crystal, method, remark, hole barrier from the first layer into the second [eV]
"In₀.₇₅Al₀.₂₅As–Cd₀.₅Mg₀.₅S heterointerface, strained to InP (110)", ML-HSE06 + spin-orbit coupling, this method failed a lab check, 1.81
In0.1875Al0.625Ga0.1875N/GaN on Al0.5Ga0.5N(10−10), ML-HSE06 + spin-orbit coupling, this method failed a lab check, -0.25
"GaAs₀.₅Sb₀.₅–GaSb heterointerface, strained to GaSb (110)", ML-HSE06 + spin-orbit coupling, this method failed a lab check, -0.14
"Al₀.₃₇₅Ga₀.₆₂₅As₀.₈₁₂₅P₀.₁₈₇₅–AlP heterointerface, strained to InP (001)", ML-HSE06 + spin-orbit coupling, this method failed a lab check, 0.56
Zn0.3125Cd0.6875Se/In0.75Ga0.25P on InP(001), ML-HSE06 + spin-orbit coupling, this method failed a lab check, -0.40
"In₀.₁₈₇₅Ga₀.₈₁₂₅As₀.₅₆₂₅P₀.₄₃₇₅–In₀.₅Al₀.₂₅Ga₀.₂₅P heterointerface, strained to AlAs (001)", ML-HSE06 + spin-orbit coupling, this method failed a lab check, 0.45
InAs/In0.0625Al0.9375As on InAs(001), ML-HSE06 + spin-orbit coupling, this method failed a lab check, 0.17
CdS0.75Te0.25/In0.625Al0.375As on Al0.75Ga0.25Sb(001), ML-HSE06 + spin-orbit coupling, this method failed a lab check, -0.60
InAs0.8125P0.1875/In0.9375Al0.0625As0.4375Sb0.5625 on GaAs0.25Sb0.75(001), ML-HSE06 + spin-orbit coupling, this method failed a lab check, -0.66
GaAs0.5625P0.4375/In0.25Al0.75P on In0.25Al0.75P(001), ML-HSE06 + spin-orbit coupling, this method failed a lab check, 0.72
"InAs–InAs₀.₈₁₂₅P₀.₁₈₇₅ heterointerface, strained to InP (001)", ML-HSE06 + spin-orbit coupling, this method failed a lab check, 0.10
"In₀.₁₈₇₅Al₀.₈₁₂₅P–Al₀.₄₃₇₅Ga₀.₅₆₂₅As heterointerface, strained to AlAs₀.₅₆₂₅P₀.₄₃₇₅ (001)", ML-HSE06 + spin-orbit coupling, this method failed a lab check, -0.76
AlAs/Hg0.125Zn0.375Mg0.5S0.125Te0.875 on GaSb(001), ML-HSE06 + spin-orbit coupling, this method failed a lab check, 0.18
"AlP₀.₅₆₂₅Sb₀.₄₃₇₅–GaAs₀.₅₆₂₅Sb₀.₄₃₇₅ heterointerface, strained to InAs (001)", ML-HSE06 + spin-orbit coupling, this method failed a lab check, -0.48
"Si₀.₇₅Ge₀.₂₅–Si₀.₃₄₃₇₅Ge₀.₆₅₆₂₅ heterointerface, strained to Si (110)", ML-HSE06 + spin-orbit coupling, this method failed a lab check, -0.44
In0.1875Ga0.8125As0.5625P0.4375/Zn0.0625Mg0.9375Se on Al0.0625Ga0.9375As(110), ML-HSE06 + spin-orbit coupling, this method failed a lab check, 1.52